{"formula": "C12H11As3O5", "sg": "P2_1", "xc": "ML-r²SCAN+rVV10", "hole mass [m_e]": 6}
{"formula": "BaRaZr2Si2Ge2O14", "sg": "P-1", "xc": "ML-DFT-r2SCAN", "hole mass [m_e]": 7}